Estimates for ideal, clean interfaces

{"compound": "orthorhombic W2C(101)/cubic Ar(111)", "method": "ML-predicted r2SCAN+rVV10", "remark": "this method failed a lab check: work of separation", "ideal work of separation [J m⁻²]": 0.21}
{"compound": "cubic MgTe2(100)/orthorhombic BaBr2(100)", "method": "ML-predicted r2SCAN+rVV10", "ideal work of separation [J m⁻²]": 0.53}
{"compound": "hexagonal Hf5Si3(10-10)/cubic HfMo2(110)", "method": "ML-predicted r2SCAN+rVV10", "ideal work of separation [J m⁻²]": 5.72}
{"compound": "rhombohedral NdAlO3(10-14)/cubic Y2O3(110)", "method": "ML-predicted r2SCAN+rVV10", "ideal work of separation [J m⁻²]": 1.84}
{"compound": "Fm-3m GeTe(110) on Fm-3m Cs2SnCl6(110)", "method": "ML-predicted r2SCAN+rVV10", "ideal work of separation [J m⁻²]": 0.18}
{"compound": "cubic SrTiO3(100)/tetragonal GeO2(100)", "method": "ML-predicted r2SCAN+rVV10", "ideal work of separation [J m⁻²]": 0.88}
{"compound": "cubic TbZn(100)/orthorhombic V2C(110)", "method": "ML-predicted r2SCAN+rVV10", "ideal work of separation [J m⁻²]": 3.89}
{"compound": "tetragonal CoPt(001)/monoclinic Ga2O3(100)", "method": "ML-predicted r2SCAN+rVV10", "remark": "this method failed a lab check: work of separation", "ideal work of separation [J m⁻²]": 1.06}
{"compound": "cubic Pt(100)/cubic SrPo(100)", "method": "ML-predicted r2SCAN+rVV10", "remark": "this method failed a lab check: work of separation", "ideal work of separation [J m⁻²]": 1.94}
{"compound": "Cu3Au(111) deposited on orthorhombic perovskite-structured NaTaO3(001)", "method": "ML-predicted r2SCAN+rVV10", "remark": "this method failed a lab check: a work of adhesion's change between two substrates", "ideal work of separation [J m⁻²]": 0.77}
{"compound": "rhombohedral KPrS2(10-14)/orthorhombic As2O5(100)", "method": "ML-predicted r2SCAN+rVV10", "ideal work of separation [J m⁻²]": 1.55}
{"compound": "hexagonal Ru(10-11)/hexagonal CoSn(20-21)", "method": "ML-predicted r2SCAN+rVV10", "ideal work of separation [J m⁻²]": 4.13}
{"compound": "rhombohedral Bi(0001)/tetragonal CuAlS2(110)", "method": "ML-predicted r2SCAN+rVV10", "remark": "this method failed a lab check: work of separation", "ideal work of separation [J m⁻²]": 0.35}
{"compound": "P4mm BaTiO3(210) on P63/mmc GaSe(0001)", "method": "ML-predicted r2SCAN+rVV10", "ideal work of separation [J m⁻²]": 0.32}
{"compound": "cubic SrS(100)/cubic K2PtCl6(100)", "method": "ML-predicted r2SCAN+rVV10", "ideal work of separation [J m⁻²]": 0.25}
{"compound": "monoclinic TaS3(10-2)/cubic BeTe(110)", "method": "ML-predicted r2SCAN+rVV10", "remark": "this method failed a lab check: work of separation", "ideal work of separation [J m⁻²]": 0.18}
{"compound": "cubic Ti3AlN(111)/hexagonal NbN(10-11)", "method": "ML-predicted r2SCAN+rVV10", "ideal work of separation [J m⁻²]": 3.89}
{"compound": "P21/c Pd7Se2(100) on Pm-3m Fe4N(111)", "method": "ML-predicted r2SCAN+rVV10", "ideal work of separation [J m⁻²]": 3.46}
{"compound": "AgMg(110) on NbC(110) (rock salt structure)", "method": "ML-predicted r2SCAN+rVV10", "remark": "this method has passed no lab check, and failed one on pairs that react", "ideal work of separation [J m⁻²]": 2.6}
{"compound": "hexagonal PdTe(0001)/orthorhombic CaSO4(001)", "method": "ML-predicted r2SCAN+rVV10", "remark": "this method failed a lab check: work of separation", "ideal work of separation [J m⁻²]": 0.28}
{"compound": "tetragonal AlGaAs2(100) [zincblende (110)]/cubic GaP(100)", "method": "ML-predicted r2SCAN+rVV10", "ideal work of separation [J m⁻²]": 1.12}
{"compound": "Co(0001) deposited on rock salt-structured KBr(110)", "method": "ML-predicted r2SCAN+rVV10", "remark": "this method failed a lab check: a work of adhesion's change between two substrates", "ideal work of separation [J m⁻²]": 0.49}
{"compound": "I41/a SrZnF4(101) on Cmc21 SrBi2Ta2O9(110)", "method": "ML-predicted r2SCAN+rVV10", "ideal work of separation [J m⁻²]": 1.41}
{"compound": "tetragonal VNi3(001)/cubic SrF2(110)", "method": "ML-predicted r2SCAN+rVV10", "remark": "this method failed a lab check: work of separation", "ideal work of separation [J m⁻²]": 0.77}
{"compound": "Ni(111) deposited on FeB-structured TiSi(001)", "method": "ML-predicted r2SCAN+rVV10", "remark": "this method has passed no lab check, and failed one on pairs that react", "ideal work of separation [J m⁻²]": 3.85}
{"compound": "TiSi2(010) [Cmcm]/orthorhombic SrSnO3(010)", "method": "ML-predicted r2SCAN+rVV10", "remark": "this method failed a lab check: work of separation", "ideal work of separation [J m⁻²]": 2.57}
{"compound": "cubic ScPd3(111)/cubic Na2Se(110)", "method": "ML-predicted r2SCAN+rVV10", "remark": "this method failed a lab check: work of separation", "ideal work of separation [J m⁻²]": 1.2}
{"compound": "orthorhombic SrNbO3(010)/hexagonal MoC(10-10)", "method": "ML-predicted r2SCAN+rVV10", "ideal work of separation [J m⁻²]": 3.24}
{"compound": "orthorhombic Ga(111)/orthorhombic PtGe(001)", "method": "ML-predicted r2SCAN+rVV10", "ideal work of separation [J m⁻²]": 1.87}
{"compound": "trigonal La2O3(01-11)/cubic CuCl(100)", "method": "ML-predicted r2SCAN+rVV10", "ideal work of separation [J m⁻²]": 0.84}
{"compound": "hexagonal TaGe2(0001)/hexagonal CdSe(0001)A", "method": "ML-predicted r2SCAN+rVV10", "remark": "this method failed a lab check: work of separation", "ideal work of separation [J m⁻²]": 1.12}
{"compound": "cubic ZrMo2(100)/cubic ScRh3(110)", "method": "ML-predicted r2SCAN+rVV10", "ideal work of separation [J m⁻²]": 5.24}